{"formula": "Ba2GaSe4", "sg": "P21/c", "xc": "ML-r²SCAN", "r²SCAN bandgap excluding SOC [eV]": 1.62}
{"formula": "Mg3AlN3", "sg": "P63/m", "xc": "ML-r²SCAN", "r²SCAN bandgap excluding SOC [eV]": 2.33}
{"formula": "Br6ReSb", "sg": "#166", "xc": "ML-r²SCAN", "r²SCAN bandgap excluding SOC [eV]": 0.69}
{"formula": "Ca2MoN4Sr", "sg": "#31", "xc": "ML-r²SCAN", "r²SCAN bandgap excluding SOC [eV]": 2.92}
{"formula": "La3NS3", "sg": "#62", "xc": "ML-r²SCAN", "r²SCAN bandgap excluding SOC [eV]": 1.61}
{"formula": "C10H8Br2CdO2", "sg": "#15", "xc": "ML-r²SCAN", "r²SCAN bandgap excluding SOC [eV]": 3.18}
{"formula": "C14H18Cl2O2Pd", "sg": "#2", "xc": "ML-r²SCAN", "r²SCAN bandgap excluding SOC [eV]": 2.48}
{"formula": "C10H8Br2MgN2", "sg": "#50", "xc": "ML-r²SCAN", "r²SCAN bandgap excluding SOC [eV]": 2.83}
{"formula": "FrRb2KCl4", "sg": "P2/m", "xc": "ML-r²SCAN", "r²SCAN bandgap excluding SOC [eV]": 5.29}
{"formula": "BiC3N3H6O6", "sg": "#2", "xc": "ML-r²SCAN", "r²SCAN bandgap excluding SOC [eV]": 3.87}
{"formula": "In2S2Se2Sr", "sg": "#66", "xc": "ML-r²SCAN", "r²SCAN bandgap excluding SOC [eV]": 2.47}
{"formula": "AcAlO3", "sg": "#42", "xc": "ML-r²SCAN", "r²SCAN bandgap excluding SOC [eV]": 4.56}
{"formula": "B8H8Cl2O4S", "sg": "P-1", "xc": "ML-r²SCAN", "r²SCAN bandgap excluding SOC [eV]": 4.24}
{"formula": "Au3C3Y", "sg": "#55", "xc": "ML-r²SCAN", "r²SCAN bandgap excluding SOC [eV]": 0.31}
{"formula": "CsDy2Cl7", "sg": "Pnma", "xc": "ML-r²SCAN", "remark": "4f levels left out", "r²SCAN bandgap excluding SOC [eV]": 4.95}
{"formula": "Mg2SnTe4", "sg": "#62", "xc": "ML-r²SCAN", "r²SCAN bandgap excluding SOC [eV]": 0.90}
{"formula": "C17H15NO4Se", "sg": "#2", "xc": "ML-r²SCAN", "r²SCAN bandgap excluding SOC [eV]": 2.95}
{"formula": "Ge2MgSe3", "sg": "#11", "xc": "ML-r²SCAN", "r²SCAN bandgap excluding SOC [eV]": 0.69}
{"formula": "Ce2LaN4Na", "sg": "#63", "xc": "ML-r²SCAN", "r²SCAN bandgap excluding SOC [eV]": 1.21}
{"formula": "CsSZn", "sg": "#51", "xc": "ML-r²SCAN", "r²SCAN bandgap excluding SOC [eV]": 1.39}
{"formula": "Cs10Te4Se", "sg": "I4/m", "xc": "ML-r²SCAN", "r²SCAN bandgap excluding SOC [eV]": 2.32}
{"formula": "Br4F2HfRb2", "sg": "#139", "xc": "ML-r²SCAN", "r²SCAN bandgap excluding SOC [eV]": 3.84}
{"formula": "BeN10Si7", "sg": "#7", "xc": "ML-r²SCAN", "r²SCAN bandgap excluding SOC [eV]": 5.19}
{"formula": "Al2HgO4", "sg": "#227", "xc": "ML-r²SCAN", "r²SCAN bandgap excluding SOC [eV]": 1.86}
{"formula": "Cl6LiNaPb2", "sg": "#146", "xc": "ML-r²SCAN", "r²SCAN bandgap excluding SOC [eV]": 4.34}
{"formula": "Al6CaN12Sr2Zn6", "sg": "#8", "xc": "ML-r²SCAN", "r²SCAN bandgap excluding SOC [eV]": 2.36}
{"formula": "H8C2SeSN4", "sg": "P1", "xc": "ML-r²SCAN", "r²SCAN bandgap excluding SOC [eV]": 2.93}
{"formula": "CsO8PSb2", "sg": "#15", "xc": "ML-r²SCAN", "r²SCAN bandgap excluding SOC [eV]": 3.21}
{"formula": "AlGaSrTe4", "sg": "#23", "xc": "ML-r²SCAN", "r²SCAN bandgap excluding SOC [eV]": 0.96}
{"formula": "CaF6", "sg": "#2", "xc": "ML-r²SCAN", "r²SCAN bandgap excluding SOC [eV]": 1.88}
{"formula": "CsNbPo4Rb2", "sg": "#82", "xc": "ML-r²SCAN", "r²SCAN bandgap excluding SOC [eV]": 1.16}
{"formula": "Ba5Si2N6", "sg": "C2/c", "xc": "ML-r²SCAN", "r²SCAN bandgap excluding SOC [eV]": 1.56}